amorphous La<sub>0.52</sub>Zr<sub>0.44</sub>Te<sub>0.04</sub>O<sub>1.74</sub>
functional: ML-r2SCAN+rVV10
remark: a learned potential made the glass
modulus of elasticity in tension: 97 GPa

Sc2Ni2Zn3 (C2/m)
functional: ML-r²SCAN
formation energy from the elements: -0.4 eV atom⁻¹

Th<sub>3</sub>N<sub>4</sub> (Pnma), V<sub>Th</sub><sup>0</sup>, Th-rich chemical potentials
functional: ML-r²SCAN
formation enthalpy: 8.4 eV

In<sub>0.6875</sub>Al<sub>0.3125</sub>As<sub>0.6875</sub>Sb<sub>0.3125</sub>/Ga<sub>0.9375</sub>Al<sub>0.0625</sub>Sb heterostructure, pseudomorphic on GaSb(001)
functional: ML-HSE06 with spin–orbit coupling
remark: this method failed a lab check
barrier height for holes going from In<sub>0.6875</sub>Al<sub>0.3125</sub>As<sub>0.6875</sub>Sb<sub>0.3125</sub> to Al<sub>0.0625</sub>Ga<sub>0.9375</sub>Sb: -0.4 eV